Neural-network predictions for materials that may not exist (not simulated directly).

* Ag3Na2KP2 (space group R-3m): ML-DFT (r2SCAN) effective longitudinal optical phonon frequency 23 meV
* Ta2BaO6 (space group P-1): ML-DFT (r2SCAN) effective longitudinal optical phonon frequency 63 meV
* BaSi2As2 (space group P4_2mc): ML-r2SCAN+rVV10 and r2SCAN effective longitudinal optical phonon frequency 21 meV
* K4UO10As2 (space group P4_2/nmc): ML-DFT (r2SCAN) effective longitudinal optical phonon frequency 39 meV
* Bi2Te5 (space group Pbcn): ML-DFT (r2SCAN) effective longitudinal optical phonon frequency 13 meV
* Ag2CdSiSe3S (space group P1): ML-r2SCAN+rVV10 and r2SCAN effective longitudinal optical phonon frequency 22 meV
* TaScO4 (space group Cmc2_1): ML-DFT (r2SCAN) effective longitudinal optical phonon frequency 81 meV
* Zr2MoPdBi2 (space group I-42d): ML-DFT (r2SCAN) effective longitudinal optical phonon frequency 26 meV
* AgTaAs2O8 (space group C2/m): ML-DFT (r2SCAN) effective longitudinal optical phonon frequency 55 meV
* AlCaGeO4F (space group C2/c): ML-DFT (r2SCAN) effective longitudinal optical phonon frequency 68 meV
* Cd2Zn4Mg3P6 (space group Cm): ML-DFT (r2SCAN) effective longitudinal optical phonon frequency 32 meV
* PtMgIn2O6 (space group P2_1/c): ML-DFT (r2SCAN) effective longitudinal optical phonon frequency 52 meV